Calculated results with some random noise added

With approximate HSE06, we obtain for the F_O-H_i complex in orthorhombic Si2N2O a fixed-charge binding energy for F_O(-1) + H_i(-1) → F_O–H_i(-2) of 0.06 eV.
With approximate HSE06, we obtain for a nearest-neighbor pair of scandium replacing a hafnium atom and scandium on the hafnium site in HfZrO4 [Pc] (an ordered alloy) a binding energy (attraction positive) for Sc_Hf(-1) + Sc_Hf(-1) → Sc_Hf–Sc_Hf(-2) of -0.21 eV.